Estimated by a model fitted to DFT

film of AgI(110) (F-43m) on SnO2(100) (P42/mnm)
functional: ML-r2SCAN+rVV10
work of separation: 0.47 J/m²

P-6m2 TaN(10-10) on C2/m Zn2V2O7(110)
functional: ML-r2SCAN+rVV10
remark: this method failed a lab check: work of separation
work of separation: 0.82 J/m²

film of BiCuS2(001) (Pnma) on Cu2CdSiTe4(001) (I-42m)
functional: ML-r2SCAN+rVV10
work of separation: 0.45 J/m²

film of YSi2(11-20) (P6/mmm) on Sc5Ge3(0001) (P63/mcm)
functional: ML-r2SCAN+rVV10
work of separation: 2.33 J/m²